Learned estimates of DFT results for known or invented materials (not first-principles results).

When C6Cl2KBr3O7 in P2_1/m, no. 11 is calculated with ML-r2SCAN+rVV10, the VB1–VB2 splitting is 0.00 eV.
We ran ML-r2SCAN+rVV10 on ordered ZnSb0.5As0.5 in P2_12_12_1, no. 19 and found that its VB1–VB2 splitting is 0.02 eV.
When Rb2NaSmF6 in Fm-3m is calculated with ML-r2SCAN, the VB1–VB2 splitting is 0.00 eV.
When HgBaS2 in R3m, no. 160 is calculated with ML-r2SCAN, the VB1–VB2 splitting is 0.01 eV.
We ran ML-r2SCAN on KRbCdO2 in C2/c, no. 15 and found that its VB1–VB2 splitting is 0.01 eV.
When NdMg2SbO6 in P2_1/m, no. 11 is calculated with ML-r2SCAN, the VB1–VB2 splitting is 0.02 eV.
We ran ML-r2SCAN on YAg7Al6O14 in R-3, no. 148 and found that its VB1–VB2 splitting is 0.01 eV.
When HfTl2SnSb2O12 in P312 is calculated with ML-r2SCAN, the VB1–VB2 splitting is 0.00 eV.